# Values estimated by a neural network

crystal & space group & system & functional & defect formation energy [eV] \\
\hline
AgGaSe$_2$ & #122 & neutral selenium vacancy, Se-rich & ML-DFT-HSE06 & 2.5 \\
Ca$_3$Ga$_3$NbZr$_2$O$_{14}$ & #150 & neutral oxygen vacancy, O-rich & ML-DFT-r2SCAN & 4.7 \\
BaGe$_5$ & #191 & neutral germanium vacancy, Ge-rich & ML-DFT-r2SCAN & -0.1 \\
Ag$_4$TeS$_5$ & #2 & neutral tellurium vacancy, Te-rich & ML-DFT-r2SCAN & 1.2 \\